| compound | method | remark | DC dielectric constant |
|---|---|---|---|
| melt-quenched amorphous Si–Sr–O–N (24.7 at.% Si, 15.1 at.% Sr, 51.8 at.% O and 8.4 at.% N) | ML-r²SCAN | a learned potential made the glass | 9 |
| melt-quenched amorphous Zn–Hf–Si–O (30.4 at.% Zn, 10.9 at.% Hf, 2.2 at.% Si and 56.5 at.% O) | ML-r²SCAN | a learned potential made the glass | 14 |
| melt-quenched amorphous Ge–Nb–B–O (15.1 at.% Ge, 12.2 at.% Nb, 4.8 at.% B and 67.9 at.% O) | ML-r²SCAN | a learned potential made the glass | 9 |
| amorphous Hf64Co26Zr10 oxide | ML-r²SCAN | a learned potential made the glass | 19 |